# Machine-learning estimates for real and hypothetical materials (not simulated directly)

[ML-r2SCAN+rVV10 with HSE06 band edges] tetragonal Zr2Si (211) on top of defect chalcopyrite ZnAl2Se4 (100) (remark: this method failed a lab check): p-type SBH = 1.88 eV
[ML-r²SCAN] monoclinic SrLa3WO8 (strontium lanthanum tungsten oxide) (P2_1, No. 4): vibrational free energy at 600 K = -86 meV atom⁻¹